Compound; Space group; Method; Hole effective mass [m0]
Al5P3Se2S; Pmm2, no. 25; ML-r2SCAN meta-GGA; 0.97
CdI2; C2/m; ML-r²SCAN+U+rVV10; 1.05
Mg2CdAs2 (magnesium cadmium arsenide); Ibca, no. 73; ML-r2SCAN meta-GGA; 0.56
K2SnNpS4; P2/m; ML-r²SCAN+rVV10; 0.84
BaMg(SO4)2; R-3, no. 148; ML-r2SCAN meta-GGA; 5.1
Ra3TeO4Br2; Amm2, no. 38; ML-r²SCAN+rVV10; 4.0
C8H12N6O6; P2_1/c, no. 14; ML-r²SCAN+rVV10; 9.1
Cs4CaHg3F12 (cesium calcium mercury fluoride); Im-3m, no. 229; ML-r2SCAN meta-GGA; 1.18